Surrogate-model predictions

Formula & Theory & Remark & Work of separation [J/m²] \\
\hline
tetragonal CuAu (101)/tetragonal tungsten disilicide (001) stack & ML-estimated r²SCAN+rVV10 & - & 2.88 \\
cubic mercuric fluoride (111)/cubic radium fluoride (111) stack & ML-estimated r²SCAN+rVV10 & - & 2.78 \\
tetragonal TaRu (101)/orthorhombic Ag3Sn (001) stack & ML-estimated r²SCAN+rVV10 & - & 3.04 \\
hexagonal LaCu2 (0001)/tetragonal silver aluminum telluride (101) stack & ML-estimated r²SCAN+rVV10 & this method failed a lab check: work of separation & 1.49 \\
Ga(010) on ZnGa2O4(001) (spinel structure) & ML-estimated r²SCAN+rVV10 & this method failed a lab check: a work of adhesion's change between two substrates & 1.34 \\
orthorhombic platinum monogermanide (101)/rhombohedral Sb2TeSe2 (0001) stack & ML-estimated r²SCAN+rVV10 & this method failed a lab check: work of separation & 0.7 \\
orthorhombic lanthanum yttrium oxide (001)/cubic rubidium calcium fluoride (110) stack & ML-estimated r²SCAN+rVV10 & - & 1.72 \\
rhombohedral antimony (0001)/cubic HoHg (100) stack & ML-estimated r²SCAN+rVV10 & - & 1.89 \\
Fm-3m Al(110) on Pm-3n V3Sb(110) & ML-estimated r²SCAN+rVV10 & - & 4.8 \\
tetragonal Cu2CdGeTe4 (001)/cubic cesium bromide (110) stack & ML-estimated r²SCAN+rVV10 & - & 0.35 \\
orthorhombic ruthenium diboride (110)/cubic rhodium (111) stack & ML-estimated r²SCAN+rVV10 & - & 4.55 \\
orthorhombic Cu2SnTe3 (010)/cubic germanium telluride (100) stack & ML-estimated r²SCAN+rVV10 & this method failed a lab check: work of separation & 0.45 \\
monoclinic magnesium tungstate (110)/tetragonal Ca4Bi2O (001) stack & ML-estimated r²SCAN+rVV10 & - & 0.61 \\
tetragonal CoPt (101)/rhombohedral RbNdS2 (0001) stack & ML-estimated r²SCAN+rVV10 & this method failed a lab check: work of separation & 0.41 \\
lithium (110) on top of VSi-terminated A15-type trivanadium silicide (001) & ML-estimated r²SCAN+rVV10 & this method has passed no lab check, and failed one on pairs that react & 2.16 \\
I4/mcm Co2B(101) on R-3m PdCoO2(0001) & ML-estimated r²SCAN+rVV10 & - & 4.81 \\
orthorhombic silicon disulfide (010)/cubic thallium bromide (110) stack & ML-estimated r²SCAN+rVV10 & - & 0.25 \\
cubic iron (111)/orthorhombic IrGe (011) stack & ML-estimated r²SCAN+rVV10 & - & 3.41 \\
Pn-3m Ag2O(110) on P212121 BeO2H2(001) & ML-estimated r²SCAN+rVV10 & - & 0.77 \\
cubic HoTl (100)/hexagonal iron monostannide (0001) stack & ML-estimated r²SCAN+rVV10 & - & 3.07 \\
Pb(111) on CaZrO3(001) (orthorhombic perovskite structure) & ML-estimated r²SCAN+rVV10 & this method failed a lab check: a work of adhesion's change between two substrates & 0.53 \\
CuAu (101) on top of Sr-terminated cubic perovskite-type strontium molybdate(IV) (001) & ML-estimated r²SCAN+rVV10 & this method has passed no lab check, and failed one on pairs that react & 1.35 \\
hexagonal rhenium (10-11)/cubic cadmium fluoride (110) stack & ML-estimated r²SCAN+rVV10 & this method failed a lab check: work of separation & 1.58 \\
trigonal silicon ditelluride (0001)/monoclinic bismuth dioxide (111) stack & ML-estimated r²SCAN+rVV10 & this method failed a lab check: work of separation & 1.2 \\
cubic Cu3Au (110)/rhombohedral ZnPtF6 (01-12) stack & ML-estimated r²SCAN+rVV10 & this method failed a lab check: work of separation & 1.14 \\
Pm-3m KMgF3(100) on R-3 La4Ti3O12(0001) & ML-estimated r²SCAN+rVV10 & - & 0.9 \\
orthorhombic Sr2In2O5 (100)/rhombohedral copper aluminum oxide (01-12) stack & ML-estimated r²SCAN+rVV10 & - & 1.59 \\
Pm-3m YPt3(111) on P63/mmc LiO(10-12) & ML-estimated r²SCAN+rVV10 & this method failed a lab check: work of separation & 2.6 \\
rhombohedral germanium telluride (11-20)/rhombohedral strontium nitride bromide (10-14) stack & ML-estimated r²SCAN+rVV10 & - & 0.85 \\
hexagonal zirconium (0001)/cubic ZrRh3 (100) stack & ML-estimated r²SCAN+rVV10 & - & 5.73 \\
cubic silver (100)/orthorhombic LaAsTe (100) stack & ML-estimated r²SCAN+rVV10 & this method failed a lab check: work of separation & 0.81 \\
tetragonal Nb3B2 (100)/orthorhombic BaPd (010) stack & ML-estimated r²SCAN+rVV10 & - & 2.13 \\